This document contains no calculations or measurements, only machine-learned estimates of what each named method would give. Some random noise has been added.

The ML-estimated HSE06 value of the neutral-pair binding energy for a pair of adjacent defects in SiGe (F-43m) comprising an interstitial Pd atom and Na on the Si sublattice is 2.7 eV.
For a system consisting of the 1NN complex of Cr occupying one Si site with Ba on the Si sublattice in SiGe, ordered as zinc blende (the real alloy is random), the ML-estimated HSE06 binding energy (energy released when two neutral defects form a neutral pair) is 1.1 eV.
If ML-estimated HSE06 is used for SiGe (F-43m) with Co on the Si sublattice sitting right next to As occupying one Si site, the resulting pair dissociation energy (energy needed to split the neutral pair into isolated neutral defects) is 1.9 eV.
Next is the Co_i defect as a nearest neighbour of Nb on the Ge sublattice in Ge (Fd-3m), where ML-estimated HSE06 puts the neutral-pair binding energy (positive when the pair is more stable than its separate neutral parts) at about 1.57 eV.
The short answer is that the ML-estimated HSE06 association energy (energy released on pairing, with all species neutral) for SiGe, ordered as zinc blende (the real alloy is random) with a single B atom replacing Ge sitting right next to Sr on the Si sublattice is about 1.16 eV.
Entry for the first-neighbour pair formed by the Au_i defect and the Li-on-Si substitution in SiGe, ordered as zinc blende (the real alloy is random): ML-estimated HSE06 pair dissociation energy (energy needed to split the neutral pair into isolated neutral defects) = about 3.0 eV.
Going by ML-estimated HSE06, the neutral complex binding energy for the nearest-neighbour configuration of one Sb atom in place of a host Ge atom and Sr substituting for Ge in germanium should be 1.73 eV.
Evaluating the neutral-state binding energy for germanium containing the S_Ge substitutional defect and an extra Zr atom between lattice sites as nearest neighbours with ML-estimated HSE06 gives 2.2 eV.
According to ML-estimated HSE06, the pairing energy (isolated neutral defects minus neutral pair, positive if bound) for a pair of adjacent defects in Ge comprising O substituting for Ge and one Ni atom in place of a host Ge atom equals 1.5 eV.
Within ML-estimated HSE06, the binding energy (cost of moving the two defects far apart, all species neutral) for one Zr atom in an interstitial position next to an extra Li atom between lattice sites in Si (Fd-3m) comes to 0.73 eV.
For the nearest-neighbour pair of a single Ag interstitial and a single Na interstitial in Si (Fd-3m) (remark: all defects neutral), ML-estimated HSE06 gives the pair binding energy as 0.55 eV.
For a system consisting of S occupying one Ge site and one N atom in place of a host Ge atom in adjacent positions in the germanium lattice (remark: all defects neutral), the ML-estimated HSE06 defect-defect binding energy is 2.5 eV.
The ML-estimated HSE06 number for the binding energy (cost of moving the two defects far apart, all species neutral) of a pair of adjacent defects in SiGe, ordered as zinc blende (the real alloy is random) comprising H substituting for Ge and the Li_i defect is 1.2 eV.
For a system consisting of one Li atom in an interstitial position immediately neighbouring a substitutional Se atom in Si (Fd-3m), the ML-estimated HSE06 pair binding energy (neutral charge states, negative if unbound) is -0.05 eV.
For interstitial Cl bound to the vacancy-dopant cluster Be2V in Si (Fd-3m) (remark: all defects neutral), the interstitial-to-cluster binding energy expected from ML-estimated HSE06 is 4.9 eV.
Q: What is the ML-estimated HSE06 neutral-interstitial binding energy for an extra Ag atom between lattice sites added to the vacancy-dopant cluster SeV in Si (Fd-3m)? A: 4.51 eV.
